At the ML-r2SCAN level, monoclinic Y2BC2H (P2_1/m) shows a predicted band gap of 0.10 eV.
According to ML-r2SCAN, CaCo2In2 (C2/m) has a predicted band gap of 0.00 eV.
At the ML-r2SCAN+rVV10 level, Ba14Sr2Sn3Te4S15 (Cm) shows a predicted band gap of 1.37 eV.
According to ML-r2SCAN, monoclinic FrHgF2 (Pm) has a predicted band gap of 2.67 eV.
According to ML-r2SCAN, monoclinic SrReO4Cl (C2/m) has a predicted band gap of 3.43 eV.
At the ML-r2SCAN level, orthorhombic AlPd3Cu2 (Cmmm) shows a predicted band gap of 0.00 eV.
According to ML-r2SCAN+rVV10, tetragonal RbTlIn2Se4 (I422) has a predicted band gap of 2.16 eV.
At the ML-r2SCAN level, monoclinic SrBi (C2/c) shows a predicted band gap of 0.00 eV.
According to ML-r2SCAN+U, triclinic Ca2Mg3Mn10Ag10S30 (P1) has a predicted band gap of 0.00 eV.
According to ML-r2SCAN+rVV10, triclinic Cs2Li2GeS4 (P-1) has a predicted band gap of 3.18 eV.
According to ML-r2SCAN, orthorhombic Li7H5Se (Cmcm) has a predicted band gap of 3.77 eV.
At the ML-r2SCAN level, V4Mo5Cr (P4/mmm) shows a predicted band gap of 0.00 eV.